Estimates, from a fitted model

Columns: ML-estimated volume per atom [Å^3]; ML-estimated fusion temperature [K]
C4N4TlZr2 = 17.09 1142
CaH6C2B4O4 = 10.46 691
Cs2CuGeTe4 = 37.7 882
NbGe6Mn6 = 13.97 1474
MgMnPdNiTi4O12 = 10.54 1600
Sn3Br7 = 31.5 473
Sr2ZnAs3Pt2 = 21.7 1448
BaMgTe2Pd7 = 19.00 1352
K3Pr2Si2BrO8 = 16.78 1699
CeCoTe = 22.8 1686
BiO6SbTi = 12.91 1511
SbRhIr = 16.15 1589
CsKEr2Se4 = 29.9 1687
TbNi2O5 = 10.64 1686
Na5ZnSO2 = 17.50 1133
Lu5Au3 = 23.5 1726
CaMo3P2O14 = 12.94 1150
RbLaMnSe3 = 30.7 1390
V6HBr11 = 24.0 1023
LiCa2TeO6 (I4/m) = 11.72 1835
TlH2C6S4Br4Ga2 = 22.1 541
Be6H7ION2 = 11.17 945
YbMoSeHO7 = 13.18 1140
MnBeS2AuF3 = 17.19 890